ML-RPBE predicts that the (010) Ca₄FeO₅ surface (Immm, #71) has a DFT (RPBE) adsorption energy for C* of 4.15 eV.

ML-r²SCAN with HSE06's shift gives a-B₀.₆₇Si₀.₃₃O₀.₆₇N₀.₆₇ (remark: a learned potential made the glass; this method failed a lab check) an estimated optical band gap Eg from the Tauc plot of 4.86 eV.

ML-r²SCAN+rVV10 predicts that Hg₄SiS₆ (Cc, #9) has an enthalpy of formation of -0.36 eV/atom.

ML-r²SCAN+rVV10 predicts that monolayer GeS on TaN(100) has an unrelaxed W_sep of 2.70 J/m2.

ML-r2SCAN gives Sc₂U₂Mo₂C₅ (C2/m, #12) an enthalpy of formation of -0.45 eV/atom.

ML-HSE06 predicts that SnGeAs2S7 (P212121) has an ε_inf of 5.48.

ML-r2SCAN gives the amorphous SiO₂/HfO₂ interface modified by an oxide layer of 50 at.% B and 50 at.% Eu on a cation basis (remark: a learned potential made the glass; this method failed a lab check; the HfO2 is largely crystalline) a Vt shift of -0.340 V.

ML-r²SCAN+rVV10 predicts that orthorhombic AlInN₂(010) [wurtzite (10-10)] grown on orthorhombic Zn₂SnO₄(001) [spinel (100)] (remark: this method failed a lab check) has a work of separation W_sep of 1.98 J/m2.

ML-r2SCAN gives the (001) surface of keutschite (AgCu₂AsS₄) (from the bulk band edges) an ionisation energy of 4.99 eV.

ML-HSE06 gives a Cl dopant on an O site in lutetium orthoniobate (I4₁/a, #88) (remark: further charges may be stable) a (+1/0) defect level above the top of the valence band of 3.86 eV.

ML-r²SCAN+rVV10 predicts that Ca₂ZnZrS₅ (Cmc2₁, #36) has an incompressibility of 54 GPa.

ML-r2SCAN gives a neutral Ta vacancy in MoTa6 (Cmcm) (Ta-rich) a defect formation enthalpy ΔHf of 3.25 eV.

ML-HSE06 + SOC gives the Ga₀.₅In₀.₅P–Al₀.₀₆₂₅In₀.₉₃₇₅As heterointerface, pseudomorphic on GaAs₀.₇₅P₀.₂₅(001) (remark: this method failed a lab check) a valence band offset ΔEv (positive if lower in In₀.₉₃₇₅Al₀.₀₆₂₅As) of -0.78 eV.

ML-r2SCAN predicts that the (310) surface of Cu8GeS6 (Pna21) has an ionisation energy of 5.12 eV.

ML-r²SCAN+rVV10 gives Cs2KSi3 (P-43n) an incompressibility of 16.4 GPa.

ML-r²SCAN with HSE06 band edges gives ZrIr₃ on a Ge(001) substrate (remark: this method failed a lab check) a barrier height ΦBn of 0.51 eV.